Estimated by a model fitted to DFT

Pd(111) on Al2SiO5(001) (andalusite structure) was studied in ML-predicted r2SCAN+rVV10 (remark: this method failed a lab check: a work of adhesion's change between two substrates), where its work of separation W_sep equals 1.02 J m⁻².
Within ML-predicted r2SCAN+rVV10, the ZrB2 (10-11)/Ni2In3 (0001) interface is found to have a work of separation W_sep of 2.1 J m⁻².
the TaN (10-11) (P-62m)/Sr3P4 (010) interface was studied in ML-predicted r2SCAN+rVV10 (remark: this method failed a lab check: work of separation), where its work of separation W_sep equals 1.73 J m⁻².
the AlSb (110)/KN3 (001) interface was studied in ML-predicted r2SCAN+rVV10, where its work of separation W_sep equals 0.42 J m⁻².
Within ML-predicted r2SCAN+rVV10, the NiSi2 (110)/Sc3InN (110) interface is found to have a work of separation W_sep of 2.2 J m⁻².
Within ML-predicted r2SCAN+rVV10, the Na3Sb (10-10)/HfSe3 (001) interface is found to have a work of separation W_sep of 0.47 J m⁻².
the GaAs (100)/MgBe2N2 (10-11) interface was studied in ML-predicted r2SCAN+rVV10, where its work of separation W_sep equals 0.61 J m⁻².
Within ML-predicted r2SCAN+rVV10, the Ru5Si3 (110)/Zr5Si3 (10-10) interface is found to have a work of separation W_sep of 4.54 J m⁻².
the Ac (100)/CdCN2 (01-12) interface was studied in ML-predicted r2SCAN+rVV10 (remark: this method failed a lab check: work of separation), where its work of separation W_sep equals 1.32 J m⁻².
Pm-3m CuAu3(110) on Fm-3m Li3Sb(110) was studied in ML-predicted r2SCAN+rVV10 (remark: this method failed a lab check: work of separation), where its work of separation W_sep equals 1.76 J m⁻².
the Cu (100)/RbAlF4 (111) interface was studied in ML-predicted r2SCAN+rVV10 (remark: this method failed a lab check: work of separation), where its work of separation W_sep equals 0.44 J m⁻².
the Mo2N (100)/Sr2Nb5O9 (001) interface was studied in ML-predicted r2SCAN+rVV10, where its work of separation W_sep equals 2.73 J m⁻².
the BiTi8O7 (010)/SiS2 (010) interface was studied in ML-predicted r2SCAN+rVV10 (remark: this method failed a lab check: work of separation), where its work of separation W_sep equals 0.6 J m⁻².
the CuAl2 (211)/ScPt3 (111) interface was studied in ML-predicted r2SCAN+rVV10, where its work of separation W_sep equals 3.77 J m⁻².
the α-W (100)/LaTaO4 (100) interface was studied in ML-predicted r2SCAN+rVV10 (remark: this method failed a lab check: work of separation), where its work of separation W_sep equals 1.54 J m⁻².
the Ir (110)/Nb3S4 (10-10) interface was studied in ML-predicted r2SCAN+rVV10, where its work of separation W_sep equals 2.94 J m⁻².
R32 Ni3S2(10-11) on P42/mnm RuO2(110) was studied in ML-predicted r2SCAN+rVV10, where its work of separation W_sep equals 1.31 J m⁻².
Within ML-predicted r2SCAN+rVV10, the Ir3Si4 (100)/SnO2 (101) interface (remark: this method failed a lab check: work of separation) is found to have a work of separation W_sep of 3.13 J m⁻².
the Cu3Sn (100)/TiGa3 (101) interface was studied in ML-predicted r2SCAN+rVV10, where its work of separation W_sep equals 2.52 J m⁻².
the monoclinic BiVO4 (010)/CuCl (100) interface was studied in ML-predicted r2SCAN+rVV10, where its work of separation W_sep equals 0.74 J m⁻².
the Ta5Si3 (211)/YbHg (110) interface was studied in ML-predicted r2SCAN+rVV10, where its work of separation W_sep equals 2.34 J m⁻².
Fm-3m Pd(110) on I41/amd MoB(001) was studied in ML-predicted r2SCAN+rVV10, where its work of separation W_sep equals 4.11 J m⁻².
Within ML-predicted r2SCAN+rVV10, the CdBr2 (0001)/YCuS2 (001) interface is found to have a work of separation W_sep of 0.22 J m⁻².
Within ML-predicted r2SCAN+rVV10, the Ti3AlN (110)/V (110) interface is found to have a work of separation W_sep of 4.36 J m⁻².
Within ML-predicted r2SCAN+rVV10, the Sb2Te (0001)/Nb3Sn (100) interface is found to have a work of separation W_sep of 2.2 J m⁻².
Within ML-predicted r2SCAN+rVV10, the Mo2C (010)/CoB (001) interface is found to have a work of separation W_sep of 4.8 J m⁻².
Within ML-predicted r2SCAN+rVV10, the SrSn (010)/TiB (001) interface is found to have a work of separation W_sep of 1.68 J m⁻².
Within ML-predicted r2SCAN+rVV10, the Re (0001)/LaGaO3 (010) (orthorhombic perovskite structure) interface (remark: this method failed a lab check: a work of adhesion's change between two substrates) is found to have a work of separation W_sep of 2.54 J m⁻².
the Pt2Si (101)/CrB (111) interface was studied in ML-predicted r2SCAN+rVV10, where its work of separation W_sep equals 2.94 J m⁻².
the Si2N2O (100)/K2Se (110) interface was studied in ML-predicted r2SCAN+rVV10, where its work of separation W_sep equals 1.31 J m⁻².
P3121 GeO2(10-10) on R-3c AlF3(10-11) was studied in ML-predicted r2SCAN+rVV10, where its work of separation W_sep equals 1.88 J m⁻².
Within ML-predicted r2SCAN+rVV10, the Y3Ge5 (011)/ThRh3 (100) interface is found to have a work of separation W_sep of 4.58 J m⁻².